{"formula": "TaNi2Se3 homobilayer", "xc": "ML-r2SCAN+rVV10", "remark": "this method failed a lab check", "work of separation [J/m²]": 0.34}
{"formula": "bilayer NaW2O2Br6", "xc": "ML-r2SCAN+rVV10", "remark": "this method failed a lab check", "work of separation [J/m²]": 0.24}
{"formula": "bilayer CaHBr", "xc": "ML-r2SCAN+rVV10", "remark": "this method failed a lab check", "work of separation [J/m²]": 0.28}
{"formula": "bilayer MnS", "xc": "ML-r2SCAN+rVV10", "remark": "this method failed a lab check", "work of separation [J/m²]": 0.38}
{"formula": "Ta2PdTe6 homobilayer", "xc": "ML-r2SCAN+rVV10", "remark": "this method failed a lab check", "work of separation [J/m²]": 0.35}
{"formula": "Lu3Te4 homobilayer", "xc": "ML-r2SCAN+rVV10", "remark": "this method failed a lab check", "work of separation [J/m²]": 0.31}
{"formula": "bilayer ThS3", "xc": "ML-r2SCAN+rVV10", "remark": "this method failed a lab check", "work of separation [J/m²]": 0.28}
{"formula": "Li3TeO3(OH) homobilayer", "xc": "ML-r2SCAN+rVV10", "remark": "this method failed a lab check", "work of separation [J/m²]": 0.29}
{"formula": "TaTiS4 homobilayer", "xc": "ML-r2SCAN+rVV10", "remark": "this method failed a lab check", "work of separation [J/m²]": 0.34}
{"formula": "Nb2SiSe4 homobilayer", "xc": "ML-r2SCAN+rVV10", "remark": "this method failed a lab check", "work of separation [J/m²]": 0.33}
{"formula": "CuSeBr homobilayer", "xc": "ML-r2SCAN+rVV10", "remark": "this method failed a lab check", "work of separation [J/m²]": 0.30}
{"formula": "TaSe2I2 homobilayer", "xc": "ML-r2SCAN+rVV10", "remark": "this method failed a lab check", "work of separation [J/m²]": 0.23}
{"formula": "GeNBr homobilayer", "xc": "ML-r2SCAN+rVV10", "remark": "this method failed a lab check", "work of separation [J/m²]": 0.22}
{"formula": "MoO3 homobilayer", "xc": "ML-r2SCAN+rVV10", "remark": "this method failed a lab check", "work of separation [J/m²]": 0.38}
{"formula": "bilayer La2PI2", "xc": "ML-r2SCAN+rVV10", "remark": "this method failed a lab check", "work of separation [J/m²]": 0.21}
{"formula": "bilayer LiOH", "xc": "ML-r2SCAN+rVV10", "remark": "this method failed a lab check", "work of separation [J/m²]": 0.31}
{"formula": "Nb2S3 homobilayer", "xc": "ML-r2SCAN+rVV10", "remark": "this method failed a lab check", "work of separation [J/m²]": 0.38}
{"formula": "VCr2Te2 homobilayer", "xc": "ML-r2SCAN+rVV10", "remark": "this method failed a lab check", "work of separation [J/m²]": 0.36}
{"formula": "NbOBr2 homobilayer", "xc": "ML-r2SCAN+rVV10", "remark": "this method failed a lab check", "work of separation [J/m²]": 0.23}
{"formula": "CuF(OH) homobilayer", "xc": "ML-r2SCAN+rVV10", "remark": "this method failed a lab check", "work of separation [J/m²]": 0.86}
{"formula": "MnI2 homobilayer", "xc": "ML-r2SCAN+rVV10", "remark": "this method failed a lab check", "work of separation [J/m²]": 0.20}
{"formula": "SnSe homobilayer", "xc": "ML-r2SCAN+rVV10", "remark": "this method failed a lab check", "work of separation [J/m²]": 0.49}
{"formula": "bilayer VSe2Br2", "xc": "ML-r2SCAN+rVV10", "remark": "this method failed a lab check", "work of separation [J/m²]": 0.23}
{"formula": "Ti5P2Te4 homobilayer", "xc": "ML-r2SCAN+rVV10", "remark": "this method failed a lab check", "work of separation [J/m²]": 0.38}